Formula	Symmetry	System	Method	Remark	Result
Sr₂SnSe₂S₂	Ama2, No. 40	-	ML-HSE06 hybrid DFT	-	optical dielectric constant 5.11
HgCd₃Se₂S₂	C2, No. 5	-	ML-HSE06 hybrid DFT	-	estimated band gap 1.34 eV
(100)-oriented ZrSnO₄ surface	I4₁/a, No. 88	-	ML-r2SCAN meta-GGA	-	VBM depth below vacuum 7.28 eV
(001)-oriented La₃CuO₇ surface	Cmcm, No. 63	from the bulk band edges	ML-r2SCAN meta-GGA	-	VBM depth below vacuum 5.73 eV
hexagonal TaS₂(0001) on trigonal SrMg₂As₂(0001)	-	-	ML-r2SCAN+rVV10	this method failed a lab check	work per unit area to separate the interface into two free surfaces 0.81 J m⁻²
Ca₆Al₂O	C2/m, No. 12	-	ML-r2SCAN+rVV10	-	formation energy -0.82 eV atom⁻¹
Mg₂TeSe	P-4m2, No. 115	Te interstitial	ML-r2SCAN+rVV10 with HSE06 band edges	further charges may be stable	(1+/0) CTL above the VBM 0.59 eV
Ru	P63/mmc	dilute Te solute	ML-r2SCAN meta-GGA	-	E_sol relative to the pure solute element 1.91 eV